# Surrogate-model predictions for materials that may not exist (not simulated directly)

We ran ML-r2SCAN on ZrW2Mn9 (R-3m, No. 166) and found that its bulk modulus is 104 GPa.

When CsRbGa3 (I4/mmm, No. 139) is calculated with ML-r2SCAN, the mean electron mass is 0.29 electron masses.

We ran ML-r2SCAN on CsHf2Ta3O12 (R-3c, No. 167) and found that its estimated band gap is 4.50 eV.

When AgCoO2(10-10) covered by ZnSnAs2(100) is calculated with ML-r²SCAN+rVV10 with HSE06 band edges, the valence offset (film less substrate) is 1.53 eV.